# Estimates from a network trained on simulations for possibly hypothetical materials

Compound; Space group; System; Theory; Remark; Result
SrCaSe2; P4/nmm; La on Ca's site; ML-DD-RSH-CAM; further charges may be stable; donor level (1+/0) above Ev 3.5 eV
intermetallic HfScMoMn; P21/m, No. 11; -; ML-r2SCAN; -; estimated E_gap 0.0 eV
amorphous Hf59Y41 oxide; -; -; ML-r2SCAN; a learned potential made the glass; total dielectric constant (electronic + ionic) 19
Ru2InSb5; P4/mmm; -; ML-r2SCAN+rVV10; -; estimated E_gap 0.0 eV
H9C8SN7; C2/c; -; ML-r2SCAN+rVV10; -; hole mass 8 m0
Cr3PSe7S; Pm; at 300 K; ML-r2SCAN+rVV10; -; isotopically pure lattice thermal conductivity 7 W/m·K
NbS2 contact to 1L WSi2N4; -; -; ML-r2SCAN+rVV10; -; Wad (unrelaxed) 0.3 J/m2
Pd (001)/Ta2Si (101) interface; -; -; ML-r2SCAN+rVV10; this method failed a lab check; interfacial work of separation 5.0 J/m2
Th2CTe; R-3m, No. 166; -; ML-r2SCAN; -; B0 103 GPa
intermetallic RhGa; Pm-3m, No. 221; (110) surface plane; ML-RPBE; -; DFT (RPBE) adsorption energy for C* 3.3 eV
Ga0.1875In0.8125As/Al0.1875In0.8125As heterojunction grown on InP(001); -; -; ML-HSE06 with spin–orbit coupling; this method failed a lab check; electron barrier from In0.8125Ga0.1875As into In0.8125Al0.1875As 0.2 eV
melt-quenched amorphous Al2O3–La2O3 (57 mol% Al2O3, 43 mol% La2O3); -; -; ML-r2SCAN; a learned potential made the glass; total dielectric constant (electronic + ionic) 16
cubic TiN (100) contact on orthorhombic LaOS (110); -; -; ML-r2SCAN+rVV10 with HSE06 band edges; this method failed a lab check; n-type SBH 1.1 eV
intermetallic Mg3Mn3In2Ga; Cmcm, No. 63; (131) surface plane; ML-r2SCAN; -; E_surf 1.0 J/m2
amorphous In45Sn24Zn17Mo14 oxide; -; -; ML-r2SCAN; a learned potential made the glass; total dielectric constant (electronic + ionic) 16
melt-quenched amorphous Si34As16Te50 (at.%); -; -; ML-r2SCAN with HSE06's shift; "a learned potential made the glass; this method failed a lab check"; estimated optical gap E_opt from Tauc extrapolation 1.1 eV
SiAs2S5; P-1, No. 2; Va_As, in the growth limit that most favours this defect; ML-r2SCAN+rVV10 with HSE06 band edges; further charges may be stable; defect formation energy E^f for a mid-gap Fermi level 1.2 eV
AgKNa2Se2 (silver potassium sodium selenide); P4mm, No. 99; -; ML-r2SCAN+rVV10; -; me* 0.25 m0
Hf2Ti4AlGa2Ir6; Cmmm; -; ML-r2SCAN; -; estimated E_gap 0.0 eV
melt-quenched amorphous Ta2O5–SiO2–Y2O3–TiO2 (30.1 mol% Ta2O5, 49 mol% SiO2, 9.8 mol% Y2O3, 11.2 mol% TiO2); -; -; ML-r2SCAN; a learned potential made the glass; estimated electronic gap counting tail states 3.5 eV
Y4CuN2Zn; R-3m, No. 166; -; ML-r2SCAN; -; shear modulus 56 GPa
CaZr(BS3)2; R-3c; -; ML-r2SCAN+rVV10; -; B0 50 GPa
BiZnO2Br; Pm; -; ML-HSE06; -; estimated E_gap 3.8 eV
CoMnS3 (cobalt manganese sulfide); P-1, No. 2; (10-1) surface plane; an ML model of the study of adsorption in HSE06+D4 (starting from r2SCAN's structures); -; ΔE_N* (HSE06+D4) 1.5 eV